Properties predicted by machine learning (not simulated directly).

ML-r2SCAN+rVV10 run on Na6Zn9Te2 (space group Pmn21) finished: ΔE_f = -0.29 eV per atom
ML-r2SCAN+U+rVV10 run on monoclinic Mn4Ce4O11 (space group Pm, no. 6) finished: shear modulus = 58 GPa
ML-DFT (r2SCAN) run on Tl3Au gate electrode on a-ZrO2 (remark: a learned potential made the glass) finished: W_sep (unrelaxed) = 0.34 J/m2
ML-DFT (r2SCAN) run on Ni4B3 on top of ZnS(110) finished: energy per unit interface area = 1.59 J/m2
ML-DFT (r2SCAN) run on rhombohedral InSc2N3 (space group R3m, no. 160) finished: predicted E_gap = 1.21 eV
ML-r2SCAN+U run on orthorhombic Sc2MnTeO8 (space group Cmmm, no. 65) (remark: without LO-TO splitting) finished: highest Γ-point phonon frequency = 783 cm^-1
ML-DFT (r2SCAN) run on tetragonal Sc2CuNb2 (space group P4/mbm, no. 127) finished: bare plasma frequency ω_pl = 3.29 eV
ML-DFT (r2SCAN) run on tetragonal SrY3Fe4Ge8Pd4 (space group I-4m2, no. 119) finished: ΔE_f = -0.58 eV per atom